Q: What does ML-DFT (r2SCAN) give for Cu3Sc on amorphous ZrO2 with 4.5 O/nm² between them (remark: a learned potential made the glass)?
A: The work of adhesion Wad for rigid separation is 4.0 J m-2.

Task: estimate the ML-DFT (r2SCAN) result for Al12 La2 Pb1 Pt8 Tl5 [P3m1].
Answer: ΔHf -0.8 eV atom⁻¹

Q: What does ML-G₀W₀@HSE06 with spin-orbit coupling give for titanium tantalum nitride (TiTaN3) [Cmcm]?
A: The estimated band gap is 0.3 eV.

Task: estimate the ML-RPBE result for the (10-10) face of calcium aluminum carbide (Ca2AlC) [P6_3/mmc].
Answer: nitrogen adsorption energy calculated with the RPBE functional -1.1 eV

Task: estimate the ML-DFT (r2SCAN) result for a (0001)-oriented intermetallic Sc2CuGa9 surface [P-3].
Answer: E_surf 0.8 J m-2

Q: What does ML-hybrid DFT (HSE06) give for the Nb_Zn defect in cadmium zinc selenide (Cd2ZnSe3) [Imm2] (remark: further charges may be stable)?
A: The E(0/+1) - E_VBM is 1.4 eV.

Task: estimate the ML-r2SCAN+U result for hafnium scandium oxide (HfSc2O5) [R-3m].
Answer: estimated band gap 3.9 eV

Task: estimate the ML-hybrid DFT (HSE06) result for the (111) surface of NaAg3S2 [Fd-3m] (from the bulk band edges).
Answer: ionization potential 4.9 eV

Q: What does ML-r2SCAN+rVV10 give for Bi2 La4 N2 Sb1 [C2/m]?
A: The shear modulus of elasticity is 21 GPa.

Task: estimate the ML-DFT (r2SCAN) result for a (100)-oriented F6 Ge1 Nb1 surface [Fm-3m].
Answer: ionization potential 5.2 eV

Q: What does ML-r2SCAN+rVV10 give for Br1 H10 N1 O4 Te17 [Cm]?
A: The electron effective mass m* is 0.6 m₀.

Q: What does ML-r2SCAN+rVV10 with HSE06 band edges give for monolayer BiOI on Au(110) (remark: this method failed a lab check)?
A: The Schottky barrier Φn is -0.4 eV.